Estimated by a model fitted to DFT

With surrogate r²SCAN+rVV10, we obtain for F-43m ZnS(111)B on F-43m AlP(111)A a work of separation of 2.34 J/m².
Calculations on a cubic Ba₃SnO(110)/rhombohedral Sr₃V₂O₈(01-12) junction with surrogate r²SCAN+rVV10 (remark: this method failed a lab check: work of separation) yield a work of separation of 1.22 J/m².
With surrogate r²SCAN+rVV10, we obtain for a cubic Co₂FeAl(110)/orthorhombic GdScO₃(100) junction (remark: this method failed a lab check: work of separation) a work of separation of 1.66 J/m².
With surrogate r²SCAN+rVV10, we obtain for a cubic Co(100)/tetragonal CoSn₂(100) junction a work of separation of 2.18 J/m².
Calculations on a hexagonal VB₂(10-12)/orthorhombic CuTe(001) junction with surrogate r²SCAN+rVV10 yield a work of separation of 1.46 J/m².
Calculations on a cubic Ti₂C(100)/cubic NbN(100) junction with surrogate r²SCAN+rVV10 yield a work of separation of 4.62 J/m².
Calculations on a tetragonal HfO₂(001)/cubic PbSe(100) junction with surrogate r²SCAN+rVV10 yield a work of separation of 0.48 J/m².
With surrogate r²SCAN+rVV10, we obtain for a cubic PtSn₂(110)/tetragonal Sn(100) junction a work of separation of 1.05 J/m².
With surrogate r²SCAN+rVV10, we obtain for a hexagonal Os(10-10)/cubic LaBi(100) junction a work of separation of 2.55 J/m².
Calculations on Ca(001) on Ti-ended Ti2AlC(0001) (211 MAX structure) with surrogate r²SCAN+rVV10 (remark: this method has passed no lab check, and failed one on pairs that react) yield a work of separation of 2.06 J/m².
Calculations on Fm-3m NdTe(100) on Fm-3m SrS(100) with surrogate r²SCAN+rVV10 (remark: this method failed a lab check: work of separation) yield a work of separation of 0.88 J/m².
With surrogate r²SCAN+rVV10, we obtain for an orthorhombic ZnO₂H₂(001)/orthorhombic CdP₂(010) junction a work of separation of 0.62 J/m².
With surrogate r²SCAN+rVV10, we obtain for a cubic Co₂MnSi(110)/cubic ZrOS(100) junction (remark: this method failed a lab check: work of separation) a work of separation of 1.92 J/m².
Calculations on I41/amd YSi2(001) on P4/mmm BaNb4O6(001) with surrogate r²SCAN+rVV10 yield a work of separation of 1 J/m².
With surrogate r²SCAN+rVV10, we obtain for a cubic RuAl(110)/orthorhombic BaPd(010) junction a work of separation of 1.88 J/m².
With surrogate r²SCAN+rVV10, we obtain for a hexagonal Re(0001)/SiO₂(100) [I-42d] junction (remark: this method failed a lab check: work of separation) a work of separation of 2.24 J/m².
Calculations on an orthorhombic Cu₃Ge(001)/cubic NbN(100) junction with surrogate r²SCAN+rVV10 yield a work of separation of 1.71 J/m².
Calculations on Cmcm Hf3AlN(001) on P63/m Nb3S4(10-10) with surrogate r²SCAN+rVV10 yield a work of separation of 2.14 J/m².
Calculations on P21/m HfTe3(001) on P63/mcm Zr5Si3(10-11) with surrogate r²SCAN+rVV10 yield a work of separation of 2.2 J/m².
With surrogate r²SCAN+rVV10, we obtain for a hexagonal LaGa₂(10-12)/tetragonal YSi₂(103) junction a work of separation of 1.71 J/m².
Calculations on an orthorhombic Sr₃GeO(100)/rhombohedral AlF₃(10-14) junction with surrogate r²SCAN+rVV10 yield a work of separation of 1 J/m².
Calculations on I4/mcm Ta5Ge3(110) on Fm-3m Au(110) with surrogate r²SCAN+rVV10 yield a work of separation of 3.3 J/m².
Calculations on a tetragonal MnIr(110)/cubic YNi₂(110) junction with surrogate r²SCAN+rVV10 yield a work of separation of 3.99 J/m².
With surrogate r²SCAN+rVV10, we obtain for a cubic SrHg(111)/hexagonal La(0001) junction a work of separation of 1.5 J/m².